TlTaTeO6 (Ima2, No. 46) was studied in ML-r2SCAN, where its vibrational contribution to the free energy at 1000 K equals -260 meV atom⁻¹.
Within ML-r2SCAN, KMnN (P4/nmm) is found to have a vibrational contribution to the free energy at 1000 K of -308 meV atom⁻¹.
Cs2S2 (Immm, No. 71) was studied in ML-r²SCAN+rVV10, where its vibrational contribution to the free energy at 1000 K equals -541 meV atom⁻¹.
Within ML-r2SCAN, ZnFeSe10 (Cmmm, No. 65) is found to have a vibrational contribution to the free energy at 1000 K of -443 meV atom⁻¹.
HfGeS3 (P21/c, No. 14) was studied in ML-r²SCAN+rVV10, where its vibrational contribution to the free energy at 1000 K equals -365 meV atom⁻¹.
Within ML-r2SCAN, MgAl2GeO6 (C2/m) is found to have a vibrational contribution to the free energy at 1000 K of -135 meV atom⁻¹.
FeI3 (R-3, No. 148) was studied in ML-r²SCAN+U+rVV10, where its vibrational contribution to the free energy at 1000 K equals -542 meV atom⁻¹.
Within ML-r²SCAN+rVV10, Na3GaSe3 (P21/c, No. 14) is found to have a vibrational contribution to the free energy at 1000 K of -456 meV atom⁻¹.
Within ML-r2SCAN, Pt2Ga3 (I4/mmm, No. 139) is found to have a vibrational contribution to the free energy at 1000 K of -469 meV atom⁻¹.
VP (I41md, No. 109) was studied in ML-r2SCAN, where its vibrational contribution to the free energy at 1000 K equals -220 meV atom⁻¹.
Y2SnSe4 (C2/m, No. 12) was studied in ML-r²SCAN+rVV10, where its vibrational contribution to the free energy at 1000 K equals -479 meV atom⁻¹.
BaFe3As3 (P21/m, No. 11) was studied in ML-r2SCAN, where its vibrational contribution to the free energy at 1000 K equals -416 meV atom⁻¹.
LiBa3NbO6 (R-3c, No. 167) was studied in ML-r2SCAN, where its vibrational contribution to the free energy at 1000 K equals -317 meV atom⁻¹.
Ba5ZnAs2Ru2Rh2O21 (P-3m1, No. 164) was studied in ML-r2SCAN, where its vibrational contribution to the free energy at 1000 K equals -246 meV atom⁻¹.
RuVSi (P4/nmm, No. 129) was studied in ML-r2SCAN, where its vibrational contribution to the free energy at 1000 K equals -275 meV atom⁻¹.
Within ML-r2SCAN, ZrSnB2Sb2O10 (Pnma, No. 62) is found to have a vibrational contribution to the free energy at 1000 K of -181 meV atom⁻¹.